crystal & symmetry & method & phonon free energy at 298 K [meV per atom] \\
\hline
MgIr3Ba7 & R-3c, No. 167 & ML-r²SCAN & -88 \\
Tl2SnP2S6 & P-3m1, No. 164 & ML-r2SCAN+rVV10 & -24 \\
CsRbCl2F2 & I4mm, No. 107 & ML-r²SCAN & -44 \\
Sc6AsS3 & P21/m, No. 11 & ML-r²SCAN & 1 \\
Sn2GePt2SO12 & Pc & ML-r2SCAN+rVV10 & 58 \\
KBa4Sb3O12 & Im-3m, No. 229 & ML-r²SCAN & 16 \\
Li2ZnS2 & Ibam, No. 72 & ML-r²SCAN & 6 \\
BaAu2TaS4 & I222 & ML-r2SCAN+rVV10 & -38 \\
C4H8Br2NpO3 & C2/c, No. 15 & ML-r2SCAN+rVV10 & 165 \\
Ba2HfReN5 & Imma & ML-r²SCAN & 20 \\
BaScZrN3 & P21/m, No. 11 & ML-r²SCAN & 27 \\
BaMnO2I & Cmcm & ML-r2SCAN+U & -7 \\